# Neural-network predictions for known or invented materials (not calculations)

| compound | symmetry | functional | average speed of sound [km s⁻¹] |
|---|---|---|---|
| NiRaOSe | P6₃mc | ML-r2SCAN | 2.02 |